Estimates, from a fitted model

Ir6Fe16Au7 datasheet
ML-estimated heat of formation (typ.): -0.04 eV/atom
Lu4Sb8Te4S7, ML-estimated formation enthalpy: -0.96 eV/atom (RT)